Estimates from a network trained on simulations for materials that may not exist (not simulated directly):

When a film of Cd on InP(001) is calculated with ML-r2SCAN, the interface energy is 0.52 J/m². We ran ML-r2SCAN on a film of ScZn on GaSb(110) and found that its interface energy is -0.22 J/m².